Task: estimate the ML-HSE06 result for Mo2WSe6 (space group P3m1).
Answer: ε_∞ 12

Task: estimate the ML-HSE06 result for Na2Tl3PuO6 (space group C2/m).
Answer: ε_∞ 5.3

Task: estimate the ML-HSE06 result for Ni2Cd2Sb2SeS3 (space group P2_13).
Answer: ε_∞ 13

Q: What does ML-r2SCAN give for YSCl (space group P4/nmm)?
A: The ε_∞ is 5.3.

Task: estimate the ML-r2SCAN result for Ca3Sr4BaO8 (space group P-3m1).
Answer: ε_∞ 3.6

Q: What does ML-HSE06 give for Na2NiCoF6 (space group P21/c)?
A: The ε_∞ is 2.2.

Task: estimate the ML-r²SCAN and r²SCAN+rVV10 result for InCuGeS4 (space group I-4).
Answer: ε_∞ 6.7

Q: What does ML-HSE06 give for SrSi2S5 (space group I-42d)?
A: The ε_∞ is 4.5.

Q: What does ML-HSE06 give for Rb2PbCr2O8 (space group R-3m)?
A: The ε_∞ is 3.5.

Q: What does ML-r2SCAN give for SbON (space group P-6)?
A: The r2SCAN-calculated ε_inf is 4.8.

Q: What does ML-r²SCAN and r²SCAN+rVV10 give for Ga2BaO4 (space group I422)?
A: The ε_∞ is 3.2.

Task: estimate the ML-r²SCAN and r²SCAN+rVV10 result for Cs2HgCl4 (space group Pm-3n).
Answer: ε_∞ 3.0